The following values are all machine-learning estimates of the named functional's results, rather than calculations or measurements. Some random noise has been added.

In this work, the attachment energy (one extra neutral interstitial joining a neutral cluster, positive if bound) for the dopant-decorated vacancy N4V in Ge (Fd-3m) with one Al atom in an interstitial position attached at the surrogate HSE06 level is 3.0 eV.
The surrogate HSE06 value of the pairwise binding energy for substitutional vanadium on the Si site in the first coordination shell of Co substituting for Si in SiGe (F-43m) (remark: all defects neutral) is about 1.38 eV.
Modelling Y substituting for Si paired with S on the Si sublattice at nearest-neighbour distance in SiGe (F-43m) with surrogate HSE06, one finds that the complex binding energy (sum of the two neutral formation energies minus that of the neutral pair) is 1.39 eV.
System: a vacant site bordered by one Al and two Si in substitutional positions in germanium (remark: all defects neutral); functional: surrogate HSE06; cumulative binding energy: about 1.0 eV.
We report the surrogate HSE06 trap binding energy (last interstitial only, all species neutral, positive if trapped) for a single Al interstitial bound to the vacancy-centred C2V cluster in Ge (Fd-3m) as 6.4 eV.
Property: complex binding energy (sum of the two neutral formation energies minus that of the neutral pair); system: Pt on a host lattice site directly beside F on a host lattice site in Si; surrogate HSE06 value: 2.5 eV.
Surrogate HSE06 puts the neutral-pair binding energy for one S atom in place of a host Si atom paired with interstitial Cu at nearest-neighbour distance in SiGe (F-43m) at 0.86 eV.
Estimated neutral binding energy (referenced to the two isolated neutral defects, positive if pairing is favoured) for the nearest-neighbour configuration of the S_i defect and interstitial Ta in Ge (surrogate HSE06): 1.01 eV.
In the surrogate HSE06 description of an extra C atom between lattice sites and a single Mg atom replacing Si on neighbouring sites in SiGe (F-43m) (remark: all defects neutral), the pairwise binding energy is about 0.73 eV.
Entry for the nearest-neighbour configuration of a single W atom replacing Ge and an extra vanadium atom between lattice sites in SiGe, ordered as zinc blende (the real alloy is random): surrogate HSE06 binding energy (separated minus paired, all defects neutral) = 1.95 eV.
For an interstitial Au atom with a single vanadium interstitial as its nearest neighbour in Ge, the pair binding strength (energy by which the neutral pair lies below its separate neutral constituents) expected from surrogate HSE06 is 1.4 eV.
System: one Ta atom in an interstitial position held at a dopant-vacancy complex of composition BV in Si (remark: all defects neutral); functional: surrogate HSE06; interstitial-to-cluster binding energy: about 4.1 eV.
For a vacant site bordered by two P in substitutional positions in Si, surrogate HSE06 gives the total binding energy (fully separated minus clustered, neutral charge states throughout) as 3.8 eV.
We consider Si with one Ti atom in an interstitial position sitting right next to the Sr-on-Si substitution, for which the surrogate HSE06 neutral complex binding energy is 2.83 eV.
